formula  space group  case  functional  remark  result
TiVC2  I41/amd  -  ML-r2SCAN, quasi-harmonic to first order  -  mean linear thermal expansion coefficient at 300 K from r2SCAN 6.7 ppm/°C
Ga4Ni2In  R-3m  (01-18) slab  ML-DFT (r2SCAN)  -  γ_surf 0.98 J/m^2
ScSe glass (atomic ratio Sc:Se = 17:83)  -  -  ML-r2SCAN with HSE06's shift  a learned potential made the glass; this method failed a lab check  estimated optical band gap Eg from the Tauc plot 1.52 eV
Si–Y–O–N glass (31 at.% Si, 3.4 at.% Y, 62.3 at.% O and 3.3 at.% N)  -  -  an ML model of a learned potential  -  ρ_mass 2.51 g/cm3
amorphous H50Si29C9N12 at 2.240 g/cm³  -  -  ML-r2SCAN+rVV10  a learned potential made the glass  Young's modulus (Y) 102 GPa
Sm(0001)/MgI2(0001) stack  -  -  ML-r2SCAN+rVV10 with HSE06 band edges  this method failed a lab check; 4f levels left out  Schottky barrier height for electrons 0.26 eV
In0.125Al0.6875Ga0.1875As/In0.5625Al0.0625Ga0.375As on GaP(001)  -  -  ML-HSE06 with spin–orbit coupling  this method failed a lab check  Ec(In0.5625Al0.0625Ga0.375As) - Ec(In0.125Al0.6875Ga0.1875As) -0.25 eV
In2Sr3P4  P-3m1  -  ML-DFT (r2SCAN)  -  formation enthalpy -0.99 eV/atom
BiGaO3  C2/m  interstitial O, Δμ at the growth limit of lowest defect ΔHf  ML-r2SCAN with HSE06 band edges  further charges may be stable  formation energy (EF = Eg/2) 1.50 eV
Ta3Zn  Pm-3n  (310) surface  ML-DFT (r2SCAN)  -  work function Φ 4.09 eV
AlSiB glass (atomic ratio Al:Si:B = 58:26:16)  -  -  ML-DFT (r2SCAN)  a learned potential made the glass  formation energy 0.14 eV/atom
CrKAs2Se4S3  C2  -  ML-r2SCAN+rVV10  -  mh* 2.92 m_0
CuSiO3  P21/c  Cu migration by the vacancy mechanism, charge: 2, path: the easiest  ML-r2SCAN on a learned potential's paths  -  diffusion energy barrier 1.50 eV
Ta8Zn15MnN24  P1  -  ML-r2SCANh  -  formation enthalpy -0.72 eV/atom
FeCr3Li4P8S28  Ima2  -  ML-DFT (r2SCAN)  -  electron effective mass 17.2 m_0
Sr3Sb2S8  P-3m1  -  ML-DFT (r2SCAN)  -  electron effective mass 0.38 m_0
stack with a mixed oxide of molybdenum (50%) and thulium (50%) between amorphous SiO2 and amorphous HfO2  -  -  ML-DFT (r2SCAN)  a learned potential made the glass; this method failed a lab check; the HfO2 is largely crystalline  threshold-voltage change (ΔVTH) -0.130 V
F-43m InP(110) on P31c Si3N4(10-10)  -  -  ML-r2SCAN+rVV10  this method failed a lab check  work of separation 1.55 J/m^2
BiAl4O9H3  P-1  -  ML-r2SCAN+rVV10  without LO-TO splitting  top zone-centre optical mode 3188 cm^-1
MgTeS glass (atomic ratio Mg:Te:S = 14:42:44)  -  -  ML-r2SCAN+rVV10  a learned potential made the glass  formation energy -0.21 eV/atom
monolayer MoSSe (S side down) on Au(100)  -  -  ML-r2SCAN+rVV10 with HSE06 band edges  this method failed a lab check  Schottky barrier height for electrons 0.51 eV
AgCuMgSiS4  P1  -  ML-DFT (r2SCAN)  -  optical dielectric constant 5.63
RbGe (rubidium monogermanide)  P21/c  Sb-on-Ge substitution  ML-DD-RSH-CAM  further charges may be stable  transition level ε(+/0) measured from the VBM 1.37 eV
AlSc6Se2  P-62m  -  ML-DFT (r2SCAN)  -  estimated energy band gap 0.00 eV